According to ML-r2SCAN+rVV10, LiSeI4 (space group Cccm) has a reflectivity at 650 nm of 57.2 %.
At the ML-DFT (r2SCAN) level, Ga1 La3 Pd2 (space group Cmmm) shows a reflectivity at 633 nm of 54.7 %.
At the ML-DFT (r2SCAN) level, TlAcRuH6 (space group P3m1) shows a conduction-band density-of-states effective mass of 1.93 mₑ.
According to ML-DFT (r2SCAN), Si4 Sr3 Zn4 (space group Immm) has an ε″ (interband, 1 eV) of 12.5.